Estimates, from a fitted model

Columns: ML-estimated volume per atom V₀ [Å³]; ML-estimated formation enthalpy [eV atom⁻¹]; ML-estimated thermal conductivity κ [W/mK]; ML-estimated compression modulus [GPa]
La4ZnTl6S10: 26.8 -1.42 0.63 35.6
ZnNd2CdSe5: 25.1 -1.51 0.88 57
Ge4Te0.98Se0.02O2: 21.3 -0.73 1.68 30.9
P-31c InSmSeO6: 12.85 -2.07 4.42 140
Fe4Ce2Na6O11: 12.28 -2.23 3.25 95
SnH6Se3NOF3: 13.44 -0.94 0.81 18.7
SnYb2Cs2Te3S3: 33.2 -1.40 0.64 23.6
Ti16HoO44: 12.35 -2.82 2.82 101
Rb2BeBr4: 33.6 -1.79 0.68 13.2
CeB12: 8.24 -0.37 44.9 222
Ba2As2Ru6Se11S3: 21.7 -0.73 1.22 55
NFe2O5: 11.25 -1.20 5.7 106
Hg3Br2C2O4: 19.66 -0.83 0.85 23.2
LaPH4O6: 10.68 -2.18 1.82 58
Te6I2O11: 17.90 -1.00 1.72 36.8
Ag29Er3Si4B10: 15.07 -0.01 18.7 114
Ga4Cr2Zr: 15.39 -0.33 7.0 121
AuB2Ge2: 13.88 0.09 22.7 120
VTbBa2O6: 15.65 -3.27 2.37 109
Sr2Ta2O6F: 13.67 -3.33 2.10 144
Ba4H9SClO2: 16.52 -1.37 1.43 30.0
Fe3Al5K3C15N13: 17.46 -0.22 3.42 42.1
YLiCs2I6: 42.4 -1.71 0.445 13.3
Na6B5P2O2: 15.77 -0.91 4.35 41.0
SeTlCl5: 28.4 -0.63 0.52 13.8
P2/c Sr3Ta3N7: 14.72 -1.35 3.65 143
AgTiGd5Eu2O12: 13.98 -3.41 1.64 139
SiIrPt: 14.33 -0.63 44.2 269
Gd2NdO5: 15.25 -3.72 2.30 136
Ga6Ag2Si3Te14: 29.8 -0.34 1.09 34.9
H2NiPdC6N6: 15.55 0.24 4.01 26.2
FeSrK2C6N6: 18.04 -0.34 1.71 31.0